These calculated values have been blurred a little, so none is exact

With approximate HSE06, we obtain for the F_O-V_O associate in quartz (SiO2) [P3221] (remark: F_O–v_O(+3) may not be converged) a transition level below conduction band (+3/+1) of 6.05 eV.

With approximate HSE06, we obtain for the Ca_Al-Li_Al associate in AlN a binding energy (positive if they attract) (between neutral defects) of 1.55 eV.